Machine-learning estimates for known or invented materials (not simulated directly):

Task: estimate the ML-r2SCAN result for Ta₂Ru₃ (space group No. 139).
Answer: estimated VBM–CBM gap 0.00 eV

Task: estimate the ML-r2SCAN result for InB₅O₉ (space group No. 128).
Answer: CBM effective mass 0.73 m₀

Task: estimate the ML-r2SCAN result for Ca2IrBSe (space group P4/mmm).
Answer: plasma frequency 3.97 eV

Q: What does ML-r2SCAN on a learned potential's paths give for Na migration by the interstitial mechanism in Na8TaNb7O24 (space group R3) (charge: 1, path: the easiest)?
A: The migration barrier Em is 0.66 eV.

Q: What does ML-RPBE give for a GaRh₁₂Ti₁₁Se₁₂(0001) slab (space group No. 143)?
A: The adsorption energy of atomic hydrogen at the GGA-RPBE level is -0.29 eV.

Q: What does ML-r2SCAN with HSE06 band edges give for a PdAs₂ contact to O-terminated diamond (001) (remark: this method failed a lab check)?
A: The n-type SBH is 2.95 eV.

Q: What does ML-r2SCAN give for MgGaO(PO₄) (space group No. 15)?
A: The static dielectric constant ε0 is 10.0.

Task: estimate the ML-r2SCAN result for Nb₈Al (space group No. 139).
Answer: bulk elastic modulus 169 GPa

Q: What does ML-r2SCAN give for a-Fe₆₁W₂₆B₁₃ (remark: a learned potential made the glass)?
A: The mass density ρm is 11.45 g/cm3.

Q: What does ML-PBEsol give for the (100) surface of Na6SrBi3F8 (space group I4/mcm)?
A: The workfunction is 2.83 eV.

Q: What does an ML model of a learned potential give for melt-quenched amorphous As₃₀Ge₁₉Si₁₁Sb₄₀?
A: The ρ_mass is 5.17 g/cm3.

Q: What does ML-r2SCAN give for Ti₈Cr₄Co₃Ir₆ (space group No. 139)?
A: The G-modulus is 106 GPa.

Q: What does ML-r2SCAN+rVV10 give for NdPO₄ (001) with a Tl (0001) overlayer (remark: this method failed a lab check)?
A: The work per unit area to separate the interface into two free surfaces is 0.44 J m-2.

Task: estimate the ML-r2SCAN result for In₂Sc₄O₉ (space group No. 165).
Answer: optical dielectric constant calculated with r2SCAN 4.33

Task: estimate the ML-HSE06 result for a S(001) slab (space group No. 18) (from the bulk band edges).
Answer: valence band maximum below the vacuum level 6.24 eV

Task: estimate the ML-r2SCAN+rVV10 result for ML GeS supported on NiTe₂.
Answer: unrelaxed work of adhesion 0.36 J m-2

Task: estimate the ML-HSE06 result for (YH₄)₂TlOF₄·H₂O (space group No. 14).
Answer: estimated VBM–CBM gap 3.79 eV

Task: estimate the ML-HSE06 result for amorphous Si74La23Sr3 oxynitride with 34% N (remark: a learned potential made the glass).
Answer: estimated gap with tail states 4.41 eV

Task: estimate the ML-r2SCAN result for the interface between AlSn and a-ZrO₂, with 4.5 interfacial O atoms per nm² (remark: a learned potential made the glass; this method failed a lab check).
Answer: EWF 3.72 eV

Q: What does ML-r2SCAN with HSE06 band edges give for Os_As in TaRuAs (space group No. 216) (under the most favorable growth conditions for the defect) (remark: further charges may be stable)?
A: The defect formation energy at mid-gap is 2.89 eV.

Task: estimate the ML-HSE06 + SOC result for the Hg₀.₂₅Zn₀.₇₅S₀.₁₈₇₅Se₀.₈₁₂₅–Zn₀.₃₇₅Cd₀.₀₆₂₅Mg₀.₅₆₂₅S₀.₇₅Se₀.₁₂₅Te₀.₁₂₅ heterointerface (substrate: Ge(110)) (remark: this method failed a lab check).
Answer: VBO (first layer − the second layer) 0.52 eV

Q: What does ML-r2SCAN give for Fe₂(Se₂O₅)(SeO₃)₂ (space group No. 111)?
A: The CBM effective mass is 23.6 m₀.

Q: What does ML-r2SCAN+rVV10 give for monolayer MoTe2 on Pd(111)?
A: The unrelaxed work of adhesion is 1.59 J m-2.

Task: estimate the ML-r2SCAN+rVV10 result for the (121) surface of CaY2Te4 (space group Imma).
Answer: valence band maximum below the vacuum level 5.21 eV

Q: What does ML-r2SCAN give for melt-quenched amorphous 57.5SiO₂-14.9Al₂O₃-27.6HfO₂ (mol%) (remark: a learned potential made the glass)?
A: The εs is 7.20.

Task: estimate the ML-HSE06 + SOC result for the InAlSb (In content 12.5%)–AlGaSb (Al content 87.5%) heterointerface (substrate: AlSb(110)) (remark: this method failed a lab check).
Answer: VBO (first layer − the second layer) 0.04 eV

Q: What does ML-r2SCAN give for MoCr3Al2 (space group P-62m)?
A: The plasma frequency is 2.08 eV.

Task: estimate the ML-HSE06 + SOC result for the In₀.₁₈₇₅Al₀.₁₂₅Ga₀.₆₈₇₅As–In₀.₃₁₂₅Al₀.₆₈₇₅As₀.₁₈₇₅P₀.₈₁₂₅ heterointerface (substrate: InP(001)) (remark: this method failed a lab check).
Answer: CBO (second layer − the first layer) 0.33 eV

Q: What does ML-r2SCAN give for NaNiUSe₃ (space group No. 63)?
A: The plasma frequency is 1.29 eV.

Task: estimate the ML-r2SCAN+rVV10 result for the (001) surface of Ag2CdGeSe4 (space group I-42m).
Answer: valence band maximum below the vacuum level 5.26 eV

Task: estimate the ML-r2SCAN result for La₂O₂I (space group No. 12).
Answer: plasma frequency 1.24 eV

Task: estimate the ML-HSE06 result for As_Ge in Ca₃Ge₄ (space group No. 176) (remark: further charges may be stable).
Answer: acceptor ionization energy (0/-1) 0.72 eV